At the ML-r2SCAN meta-GGA level, melt-quenched amorphous Hf$_{17.3}$Si$_{10.8}$Mg$_{7.9}$O$_{64}$ (remark: a learned potential made the glass) shows an estimated energy gap including band tails of 4.29 eV.
At the ML-HSE06 hybrid DFT level, melt-quenched amorphous AsSbTeS (atomic ratio As:Sb:Te:S = 13:31:43:13) (remark: a learned potential made the glass) shows an estimated gap without tail states of 1.38 eV.
At the ML-r2SCAN meta-GGA level, amorphous Si51Ti28Y21 oxynitride with 7% N (remark: a learned potential made the glass) shows an estimated energy gap including band tails of 2.81 eV.
According to ML-r2SCAN meta-GGA, melt-quenched amorphous La$_{15.9}$Al$_{9.7}$Y$_{7.4}$Si$_{5.8}$O$_{61.2}$ (remark: a learned potential made the glass) has an estimated energy gap including band tails of 4.27 eV.
According to ML-HSE06 hybrid DFT, melt-quenched amorphous GaSiSe (atomic ratio Ga:Si:Se = 18:25:57) (remark: a learned potential made the glass) has an estimated gap without tail states of 2.58 eV.
According to ML-HSE06 hybrid DFT, melt-quenched amorphous Mg$_{19.9}$Al$_{15.6}$Sc$_{4.3}$Si$_{3.5}$O$_{56.7}$ (remark: a learned potential made the glass) has an estimated energy gap including band tails of 4.96 eV.
At the ML-r2SCAN+D3 level, melt-quenched amorphous GaGeAsSe (atomic ratio Ga:Ge:As:Se = 8:28:5:59) (remark: a learned potential made the glass) shows an estimated gap without tail states of 1.64 eV.
At the ML-HSE06 hybrid DFT level, melt-quenched amorphous Si$_{29.3}$La$_{6.7}$Ta$_{1.1}$O$_{45.9}$N$_{17}$ (remark: a learned potential made the glass) shows an estimated energy gap including band tails of 4.38 eV.
According to ML-r2SCAN meta-GGA, amorphous S58Ta42 oxide (remark: a learned potential made the glass) has an estimated energy gap including band tails of 3.38 eV.
According to ML-HSE06 hybrid DFT, melt-quenched amorphous Si$_{16.9}$Ta$_{8.9}$Al$_{5.6}$Y$_{1.7}$O$_{66.9}$ (remark: a learned potential made the glass) has an estimated energy gap including band tails of 5.04 eV.
According to ML-HSE06 hybrid DFT, amorphous Si71Au29 oxynitride with 40% N (remark: a learned potential made the glass) has an estimated energy gap including band tails of 3.20 eV.
At the ML-HSE06 hybrid DFT level, amorphous Si40Y37Sr23 oxide (remark: a learned potential made the glass) shows an estimated energy gap including band tails of 5.40 eV.